Surrogate-model predictions

monoclinic Ga₂O₃, molybdenum on the gallium site next to scandium on the gallium site (Mo_Ga–Sc_Ga) | ML-HSE06 | binding energy (positive if they attract) (Mo_Ga(+1) + Sc_Ga(0) → Mo_Ga–Sc_Ga(+1)): 0.04 eV
α-quartz SiO2 (space group P3221), P on Si's site next to interstitial C | ML-estimated HSE06 | binding energy (positive if they attract) (P_Si(+1) + C_i(+1) → P_Si–C_i(+2)): -1.01 eV
AlAs, cadmium on the aluminum site next to scandium on the aluminum site (Cd_Al–Sc_Al) | ML-HSE06 | binding energy (positive if they attract) (Fermi level at mid-gap): 0.01 eV
diamond cubic Si (space group Fd-3m), interstitial F next to interstitial Li | ML-HSE06 | binding energy (positive if they attract) (Fermi level at the conduction band's bottom): 0.89 eV
tetragonal SrTiO3 (space group I4/mcm), La on Sr's site next to Si on Ti's site | estimated HSE06 | binding energy (positive if they attract) (Fermi level at the host's own trapped hole's level): -0.14 eV
monoclinic ZrO₂, barium on the zirconium site next to cadmium on the zirconium site (Ba_Zr–Cd_Zr) | ML-HSE06 | binding energy (positive if they attract) (between neutral defects): 1.24 eV
ZnTe, bromine on the tellurium site next to zirconium on the zinc site (Br_Te–Zr_Zn) | ML-predicted HSE06 | binding energy (positive if they attract) (between neutral defects): 0.61 eV
MgO (space group Fm-3m), Ge on Mg's site next to Se on O's site | ML-estimated HSE06 | binding energy (positive if they attract) (between neutral defects): 0.71 eV
β-Si₃N₄, niobium on the silicon site next to the manganese interstitial (Nb_Si–Mnᵢ) | surrogate HSE06 | binding energy (positive if they attract) (Fermi level at the valence band's top): -1.1 eV
CuAu-I ordered In₀.₅Ga₀.₅As, fluorine on the arsenic site next to the nickel interstitial (F_As–Niᵢ), ordered mixed crystal | ML-HSE06 | binding energy (positive if they attract) (Fermi level at the conduction band's bottom): 0.65 eV
4H-SiC (space group P63mc), As on C's site next to interstitial Ni | ML-HSE06 | binding energy (positive if they attract) (As_C(+1) + Ni_i(0) → As_C–Ni_i(+1)): 0.16 eV
baddeleyite-type HfO₂, bromine on the oxygen site next to tantalum on the hafnium site (Br_O–Ta_Hf) | ML-estimated HSE06 | binding energy (positive if they attract) (Br_O(+3) + Ta_Hf(+1) → Br_O–Ta_Hf(+4)): -0.64 eV
anatase TiO2 (space group I41/amd), Cu on Ti's site next to interstitial vanadium (V, which isn't a vacancy) | ML-estimated HSE06 | binding energy (positive if they attract) (Fermi level at the host's own trapped hole's level): 0.6 eV
ordered Hf₀.₅Zr₀.₅O₂ (space group Pc, #7), aluminum on the hafnium site next to a hafnium vacancy defect (Al_Hf–Vac_Hf), ordered mixed crystal | estimated HSE06 | binding energy (positive if they attract) (Al_Hf(-1) + v_Hf(-4) → Al_Hf–v_Hf(-5)): 0.07 eV
hexagonal La₂O₃ (space group P3̄m1, #164), lutetium on the lanthanum site next to yttrium on the lanthanum site (Lu_La–Y_La) | estimated HSE06 | binding energy (positive if they attract) (between neutral defects): 0.1 eV
cubic BAs (space group F4̄3m, #216), hydrogen interstitial next to the nickel interstitial (Hᵢ–Niᵢ) | ML-predicted HSE06 | binding energy (positive if they attract) (between neutral defects): 0.44 eV